Calculated results with some random noise added

{"compound": "HfO2", "space_group": "Pca21", "system": "nearest-neighbor pair of Sr in place of one Hf atom and a N_O substitution", "method": "approximate HSE06", "energy released by the reaction N_O(+3) + Sr_Hf(-2) → N_O–Sr_Hf(+1) [eV]": 1.35}